Task: estimate the ML-r2SCAN result for Ca/Cu site exchange in CaCu2P2 (I4/mmm) (charge: 0).
Answer: E_f (close antisite pair) 3.80 eV

Task: estimate the ML-r2SCAN+rVV10 result for Ga and O on each other's sites in Ga2O5 (I4/m) (charge: 0).
Answer: E_f (close antisite pair) 4.82 eV

Q: What does ML-r2SCAN give for Rh/Ta site exchange in Ta2Rh4Zn3 (C2/m) (charge: 0)?
A: The E_f (close antisite pair) is 1.61 eV.

Q: What does ML-r2SCAN+rVV10 give for S/Se site exchange in Bi8Se3S9 (Pbcn) (charge: 0)?
A: The E_f (close antisite pair) is 0.02 eV.

Task: estimate the ML-r2SCAN result for Cu/As site exchange in Cu3AsGe4 (I-42m) (charge: 0).
Answer: E_f (close antisite pair) 1.16 eV

Task: estimate the ML-r2SCAN result for As/N site exchange in Sc2NO4(AsO4) (I-4m2) (charge: 0).
Answer: E_f (close antisite pair) 2.24 eV

Task: estimate the ML-r2SCAN result for Mo/Pd site exchange in Mo3Pd (Pm-3n) (charge: 0).
Answer: E_f (close antisite pair) 0.57 eV

Q: What does ML-r2SCAN+rVV10 give for Mg/S site exchange in Mg4SnS6 (Cc) (charge: 0)?
A: The E_f (close antisite pair) is 5.09 eV.